Values estimated by a neural network for materials that may not exist (not calculations).

## CuC2NH2Br in #2
ML-r²SCAN results
remark: without LO-TO splitting
top zone-centre optical mode: 3214 cm-1

## non-crystalline 37La₂O₃–63SiO₂ (mol%)
ML-r2SCAN with HSE06's shift results
remark: a learned potential made the glass; this method failed a lab check
estimated E_g (Tauc): 6.12 eV